| Formula | Symmetry | Theory | Imaginary dielectric function ε$_{2}$ (interband only) at 0.5 eV |
|---|---|---|---|
| Sc2IrPd3In4 | P-4m2 | ML-r2SCAN meta-GGA | 70 |